Approximate values: calculated results with some random noise added.

Approximate HSE06 (Ansatz, on a learned potential's structure, coarse mesh) predicts the per-defect segregation energy for the O-decorated (10-14) grain boundary of Ru (interstitial site no. 1) to be -2.0 eV.
In this work, the per-defect segregation energy for a (10-13) grain boundary in ruthenium where C atoms occupy voids 1 and 3 and O occupies void 2 at the approximate r2SCAN (VASP, on a learned potential's structure, coarse mesh) level is -0.8 eV.
For a Σ = 9 (221) grain boundary in Mo with solute S in interstitial void 3, the per-defect segregation energy expected from approximate r2SCAN is -2.4 eV.
The approximate LDA (VASP, on a learned potential's structure, mesh ang: 32) per-defect segregation energy for a Σ7(123) grain boundary in Ir with P at interstitial site 2 and N at interstitial site 3 is -1.4 eV.
The approximate r2SCAN value of the per-defect segregation energy for the N-doped W Σ5(100) twist GB (interstitial site 2) is -3.6 eV.
